Machine-learning estimates, not calculations

At the ML-estimated r2SCAN level, I on interstitial sites with charge -1 in SrTiO3 (I4/mcm) (tetragonal) shows a hopping barrier for long-range diffusion of 1.47 eV.
At the ML-HSE06 level, a nearest-neighbor pair of magnesium in place of one gallium atom and potassium replacing a gallium atom in zinc-blende GaP (F-43m) (remark: shallow levels aren't counted) shows an energy of the -1/-2 transition below the conduction band bottom of 1.25 eV.
At the estimated HSE06 level, As on W's site next to C on W's site in tungstenite (WS2) (P63/mmc) shows a binding energy (positive if they attract) (As_W(-1) + C_W(0) → As_W–C_W(-1)) of 0.2 eV.
According to ML-HSE06, the Y_Ge substitutional defect in the first coordination shell of one Li atom in place of a host Ge atom in α-quartz GeO2 has a defect-pair binding energy for Li_Ge(-2) + Y_Ge(-1) → Li_Ge–Y_Ge(-3) of -0.22 eV.
At the surrogate HSE06 level, the Si_Zn-K_i pair in zinc-blende ZnSe (F-43m) shows a charge-neutral pair binding energy of 0.32 eV.
At the ML-estimated HSE06 level, the Li_Al-V_O complex in rhombohedral LaAlO3 (remark: shallow levels aren't counted) shows a transition level above valence band (+3/+2) of 0.18 eV.
At the estimated r2SCAN level, Fe_i, q = +1 in crystalline InGaZnO4, with Ga and Zn ordered in rows shows a migration barrier of 0.39 eV.
At the ML-HSE06 level, substitutional S on the N sublattice beside Cu at a B site in hexagonal BN shows a binding energy of the complex formed via Cu_B(-2) + S_N(+1) → Cu_B–S_N(-1) of 3.21 eV.
According to surrogate HSE06, an O interstitial beside N on the C site in C (Fd-3m) has a complex binding energy with E_F at the conduction band's bottom of 2.62 eV.
At the estimated HSE06 level, Si on La's site next to Sn on La's site in hexagonal La2O3 shows a stabilization energy of the pair in Si_La(+1) + Sn_La(-1) → Si_La–Sn_La(0) of 0.49 eV.
According to estimated HSE06, the interstitial P atom in charge state -1 in β-Ga2O3 has a migration barrier of 0.88 eV.
At the ML-r2SCAN level, As interstitial in charge state +5 in BeO (wurtzite) shows a rate-limiting migration barrier of 3.29 eV.
According to estimated HSE06, a complex of Ge in place of one Si atom and Li on the Si site in beta-Si3N4 has a charge-neutral pair binding energy of 0.15 eV.
At the ML-predicted HSE06 level, a complex of one Mo atom in place of a host Al atom and Li at a site normally held by Al at nearest-neighbour separation in wurtzite AlN (remark: shallow levels aren't counted) shows a -1/-2 ionization level above the VBM of 4.45 eV.
According to surrogate HSE06, the As-on-O substitution adjacent to the V_O defect in θ-Al2O3 (remark: shallow levels aren't counted) has a ε(+2/+1) − E_V of 1.81 eV.
At the estimated r2SCAN level, diffusing Si interstitials [0] in Ge (Fd-3m) (diamond-cubic) shows a migration barrier of 0.56 eV.